Machine-learning estimates, not calculations

ML-estimated HSE06 predicts that the nearest-neighbour pair of a single Sr atom replacing Ga and interstitial Co in β-Ga2O3 has a Fermi-level-dependent binding energy at mid-gap of 0.92 eV.